{"compound": "Sc4Pu2Na3K3S12", "space_group": "P21/c", "method": "ML-r2SCAN meta-GGA", "electron band mass [mₑ]": 14.5}
{"compound": "Ca2BeAs2", "space_group": "I4/mmm", "method": "ML-r2SCAN meta-GGA", "electron band mass [mₑ]": 0.46}
{"compound": "NbTiGdO6", "space_group": "Pnc2", "method": "ML-r2SCAN meta-GGA", "electron band mass [mₑ]": 5.2}
{"compound": "WIn6MgO12", "space_group": "P-1", "method": "ML-r²SCAN+U", "electron band mass [mₑ]": 0.267}
{"compound": "Ge10BAsF26", "space_group": "P21/c", "method": "ML-r²SCAN+rVV10", "electron band mass [mₑ]": 5.6}
{"compound": "C13H12N2O", "space_group": "P-1", "method": "ML-r²SCAN+rVV10", "electron band mass [mₑ]": 5.7}
{"compound": "NaBa2RbO2F2", "space_group": "P4/nmm", "method": "ML-r2SCAN meta-GGA", "electron band mass [mₑ]": 0.56}
{"compound": "ZrV(PO4)3", "space_group": "Pmm2", "method": "ML-r2SCAN meta-GGA", "electron band mass [mₑ]": 3.4}
{"compound": "Zr7SnO8Se8", "space_group": "R3", "method": "ML-r2SCAN meta-GGA", "electron band mass [mₑ]": 0.80}
{"compound": "Ti3Ac2Tl2O10", "space_group": "I4/mmm", "method": "ML-r²SCAN+rVV10", "electron band mass [mₑ]": 0.70}
{"compound": "Pd4Ba8Se9O3", "space_group": "P21/m", "method": "ML-r2SCAN meta-GGA", "electron band mass [mₑ]": 1.24}
{"compound": "NpHgTl2Cl6", "space_group": "R3", "method": "ML-r²SCAN+rVV10", "electron band mass [mₑ]": 26.9}
{"compound": "C12H12N10O10Se2Mg", "space_group": "P-1", "method": "ML-r²SCAN+rVV10", "electron band mass [mₑ]": 8.1}
{"compound": "Ga2ZnGeAs4", "space_group": "I-42m", "method": "ML-HSE06 with spin-orbit coupling where it matters, over all directions", "electron band mass [mₑ]": 0.084}
{"compound": "RbCdI3·H2O", "space_group": "Cc", "method": "ML-r²SCAN+rVV10", "electron band mass [mₑ]": 0.33}
{"compound": "BeAg3Br5", "space_group": "I4/mcm", "method": "ML-r2SCAN meta-GGA", "electron band mass [mₑ]": 0.29}
{"compound": "Sr2PdTiO6", "space_group": "R-3", "method": "ML-r2SCAN meta-GGA", "electron band mass [mₑ]": 0.50}
{"compound": "Bi16Te3Se21", "space_group": "Pnma", "method": "ML-r²SCAN+rVV10, without spin-orbit coupling, over all directions", "electron band mass [mₑ]": 0.33}
{"compound": "NbFeO2F4", "space_group": "Cmmm", "method": "ML-r²SCAN+U", "electron band mass [mₑ]": 5.1}
{"compound": "ScHCl2", "space_group": "P63/mmc", "method": "ML-r²SCAN+rVV10", "electron band mass [mₑ]": 3.0}
{"compound": "AcSeS", "space_group": "Pnma", "method": "ML-r2SCAN meta-GGA", "electron band mass [mₑ]": 0.35}
{"compound": "K4Li2SnGe4O13", "space_group": "P4nc", "method": "ML-r2SCAN meta-GGA", "electron band mass [mₑ]": 0.49}
{"compound": "WFeLaSrO6", "space_group": "P21/m", "method": "ML-r²SCAN+U", "electron band mass [mₑ]": 2.9}
{"compound": "K2HgSe2O6", "space_group": "R-3m", "method": "ML-r2SCAN meta-GGA", "electron band mass [mₑ]": 0.65}